# Estimates from a network trained on simulations for possibly hypothetical materials

At the ML-r2SCAN meta-GGA level, Co12Mg3VZr2 [I4/mcm] shows an interband ε2 (0.5 eV) of 78.